# Values estimated by a neural network (not calculations)

Within ML-r²SCAN+rVV10 with HSE06 band edges, the ZnGa<sub>2</sub>O<sub>4</sub>(001)–TiN(001) interface is found to have an electron barrier of 0.03 eV.

the BiOCl(001)–Nb(110) interface was studied in ML-r²SCAN+rVV10 with HSE06 band edges, where its electron barrier equals -0.09 eV.

Within ML-r²SCAN+rVV10 with HSE06 band edges, the corundum-structured Ga<sub>2</sub>O<sub>3</sub>(0001)–Ta(110) interface is found to have an electron barrier of 0.61 eV.

Within ML-r²SCAN+rVV10 with HSE06 band edges, the ZnF<sub>2</sub>(110)–Mg(0001) interface is found to have an electron barrier of 0.60 eV.

the anatase-structured TiO<sub>2</sub>(101)–La(001) interface was studied in ML-r²SCAN+rVV10 with HSE06 band edges, where its electron barrier equals 0.02 eV.

the baddeleyite-structured HfO<sub>2</sub>(−111)–CuAu(101) interface was studied in ML-r²SCAN+rVV10 with HSE06 band edges, where its electron barrier equals 2.19 eV.

Within ML-r²SCAN+rVV10 with HSE06 band edges, Mo(110) on LiAlO2(100) (γ-LiAlO2 structure) is found to have an electron barrier of 2.17 eV.

Within ML-r²SCAN+rVV10 with HSE06 band edges, the Li<sub>2</sub>O(110)–Re(0001) interface is found to have an electron barrier of 3.39 eV.

Sn(100) on BaWO4(001) (scheelite structure) was studied in ML-r²SCAN+rVV10 with HSE06 band edges, where its electron barrier equals 2.15 eV.

Within ML-r²SCAN+rVV10 with HSE06 band edges, the MgGa<sub>2</sub>O<sub>4</sub>(001)–Ca(111) interface is found to have an electron barrier of 0.32 eV.

the SrF<sub>2</sub>(111)–RuAl(110) interface was studied in ML-r²SCAN+rVV10 with HSE06 band edges, where its electron barrier equals 3.27 eV.

Within ML-r²SCAN+rVV10 with HSE06 band edges, the AlPO<sub>4</sub>(10−12)–Nb(110) interface is found to have an electron barrier of 2.69 eV.

Within ML-r²SCAN+rVV10 with HSE06 band edges, the K-terminated KMgF<sub>3</sub>(001)–CuPd(110) interface is found to have an electron barrier of 5.57 eV.

Within ML-r²SCAN+rVV10 with HSE06 band edges, the KTaO<sub>3</sub>(110)–Ru(0001) interface is found to have an electron barrier of -0.07 eV.

Within ML-r²SCAN+rVV10 with HSE06 band edges, the La<sub>2</sub>O<sub>3</sub>(0001)–Sc(0001) interface is found to have an electron barrier of 0.76 eV.

the α-cristobalite-structured SiO<sub>2</sub>(101)–CoAl(110) interface was studied in ML-r²SCAN+rVV10 with HSE06 band edges, where its electron barrier equals 3.92 eV.

Within ML-r²SCAN+rVV10 with HSE06 band edges, Pt(001) on Sc2O3(110) (bixbyite structure) is found to have an electron barrier of 3.01 eV.

Within ML-r²SCAN+rVV10 with HSE06 band edges, the CaWO<sub>4</sub>(001)–Pd(111) interface is found to have an electron barrier of 1.77 eV.

the rutile-structured GeO<sub>2</sub>(110)–NiAl(110) interface was studied in ML-r²SCAN+rVV10 with HSE06 band edges, where its electron barrier equals 0.68 eV.

the La<sub>2</sub>SiO<sub>5</sub>(−101)–Sb(0001) interface was studied in ML-r²SCAN+rVV10 with HSE06 band edges, where its electron barrier equals 3.51 eV.

the Sn-terminated CaSnO<sub>3</sub>(010)–Cu(001) interface was studied in ML-r²SCAN+rVV10 with HSE06 band edges, where its electron barrier equals 1.37 eV.

the LaGaO<sub>3</sub>(010)–Cd(0001) interface was studied in ML-r²SCAN+rVV10 with HSE06 band edges, where its electron barrier equals 2.43 eV.

Within ML-r²SCAN+rVV10 with HSE06 band edges, the Cu<sub>2</sub>O(111)–Mo(110) interface is found to have an electron barrier of 0.98 eV.

Within ML-r²SCAN+rVV10 with HSE06 band edges, the AlN(11−20)–TiAl(101) interface is found to have an electron barrier of 2.57 eV.

Within ML-r²SCAN+rVV10 with HSE06 band edges, the polar orthorhombic hafnia-structured ZrO<sub>2</sub>(210)–Sc(0001) interface is found to have an electron barrier of 0.89 eV.

Within ML-r²SCAN+rVV10 with HSE06 band edges, the Ca-terminated CaTiO<sub>3</sub>(010)–V(110) interface is found to have an electron barrier of 0.18 eV.

Within ML-r²SCAN+rVV10 with HSE06 band edges, Ru(0001) on ZnO(11−20) (wurtzite structure) is found to have an electron barrier of 0.18 eV.

Ni(001) on LiYF4(101) (scheelite structure) was studied in ML-r²SCAN+rVV10 with HSE06 band edges, where its electron barrier equals 4.10 eV.

Within ML-r²SCAN+rVV10 with HSE06 band edges, the rutile-structured GeO<sub>2</sub>(101)–Nb(110) interface is found to have an electron barrier of 0.37 eV.

Within ML-r²SCAN+rVV10 with HSE06 band edges, the corundum-structured In<sub>2</sub>O<sub>3</sub>(0001)–CoAl(110) interface is found to have an electron barrier of -0.56 eV.

the LaScO<sub>3</sub>(100)–Cd(0001) interface was studied in ML-r²SCAN+rVV10 with HSE06 band edges, where its electron barrier equals 2.28 eV.

Within ML-r²SCAN+rVV10 with HSE06 band edges, the BiOCl(001)–TiN(001) interface is found to have an electron barrier of -0.43 eV.